## PdCoO2 on InAlP2(001)
ML-r2SCAN results
interface energy: -3.03 J/m²

## Sc-Co-Sn compound Sc<sub>2</sub>CoSn<sub>6</sub> (space group Cmmm), neutral Co vacancy, Co-rich
ML-r2SCAN results
defect formation energy: 0.72 eV

## CaBi2SiO6 (space group Pna21)
an ML model of an optimally tuned hybrid with spin-orbit coupling results
predicted band gap: 4.59 eV

## LaY15O24 (space group C2)
ML-r2SCAN and HSE06 results
electronic permittivity: 3.58

## Rb<sub>2</sub>Ti<sub>2</sub>O<sub>5</sub> (rubidium titanium oxide) (space group Cmce), (201) surface, from the bulk band edges
ML-r2SCAN+U results
ionization energy: 6.04 eV

## Zr-Zn-Pd-Ru compound Zr<sub>2</sub>Zn<sub>3</sub>PdRu<sub>2</sub> (space group C2/m)
ML-r2SCAN results
plasma frequency: 3.59 eV

## CdSO₄ (cadmium(II) sulfate) (space group C222₁, #20)
ML-r2SCAN results
electronic permittivity by r2SCAN: 2.81

## Cu<sub>2</sub>Hg<sub>3</sub>S<sub>4</sub> (copper mercury sulfide) (space group P2<sub>1</sub>/c), (010) surface, from the bulk band edges
ML-HSE06 results
ionization energy: 5.91 eV

## Zr2(HfN2)N2 (space group P-3m1), (0001) surface
ML-r2SCAN results
surface energy: 0.78 J/m2

## GaScN<sub>2</sub> (gallium scandium nitride) (space group P3m1), Ga-site Cr
ML-r2SCAN with HSE06 band edges results
remark: further charges may be stable
transition level above valence band (0/-1): 2.70 eV

## I-42d CdSnAs<sub>2</sub> (110)/Cmcm YBO<sub>3</sub> (100) junction
ML-r2SCAN+rVV10 with HSE06 band edges results
valence offset (film less substrate): 3.41 eV

## Tb<sub>2</sub>Er<sub>3</sub>Si<sub>4</sub> (terbium erbium silicide) (space group P2<sub>1</sub>/c)
ML-r2SCAN results
bulk modulus: 83 GPa

## CaCo<sub>2</sub>N<sub>2</sub> (calcium cobalt nitride) (space group P-3m1), (01-11) surface
an ML model of the study of adsorption in HSE06+D4 (starting from r2SCAN's structures) results
adsorption energy of H by HSE06+D4: -0.55 eV

## Fm-3m Au (111) contact on P6<sub>3</sub>/mmc K<sub>3</sub>Sb (10-10), fit 2
ML-r2SCAN+rVV10 with HSE06 band edges results
remark: this method failed a lab check
electron barrier: 0.31 eV

## BaB2O3(OH)2 (space group P2/c), C on O's site
ML-r2SCAN with HSE06 band edges results
remark: further charges may be stable
transition level above valence band (0/-1): 3.15 eV

## a-As<sub>0.48</sub>S<sub>0.43</sub>Ga<sub>0.09</sub>
ML-r2SCAN+D3 results
remark: a learned potential made the glass
formation energy: -0.13 eV/atom

## Al<sub>x</sub>Ga<sub>1−x</sub>Sb (x = 0.875)/In<sub>0.125</sub>Ga<sub>0.875</sub>As<sub>0.25</sub>Sb<sub>0.75</sub> heterojunction on a (001) In<sub>0.3125</sub>Al<sub>0.6875</sub>Sb substrate
ML-HSE06 with spin–orbit coupling results
remark: this method failed a lab check
electron barrier from the first layer into the second: -0.91 eV

## Zn-Co compound Zn<sub>2</sub>Co (space group I4/mcm), neutral Co vacancy, Co-rich
ML-r2SCAN results
defect formation energy: 0.61 eV

## K6CoSe4 (space group P63mc), (11-20) surface, from the bulk band edges
ML-r2SCAN+rVV10 results
ionization energy: 2.52 eV

## Ga-Pd-Cu compound Ga<sub>2</sub>PdCu (space group P4/mmm)
ML-r2SCAN results
predicted band gap: 0.00 eV

## diamond (111) with an ErPt<sub>2</sub> overlayer
ML-r2SCAN results
interface energy: 3.63 J/m²

## Tl(0001) on TiB(210) (FeB structure)
ML-r2SCAN+rVV10 results
remark: this method failed a lab check
work of separation: 1.63 J/m²

## La-Al-In-Ag compound La<sub>6</sub>Al<sub>5</sub>In<sub>3</sub>Ag<sub>2</sub> (space group P2<sub>1</sub>/m), (12-1) surface
ML-r2SCAN results
work function: 3.46 eV

## Cs4Ce4Te3Se2S3 (space group F-43m)
ML-r2SCAN and r2SCAN+rVV10 results
static permittivity: 11.5